Machine-learning estimates, not calculations

4H-SiC, first-neighbour pair formed by N at an interstitial site and Mg at a site normally held by Si
functional: estimated HSE06
remark: shallow levels aren't counted
E(+1/0) − E_VBM: 0.57 eV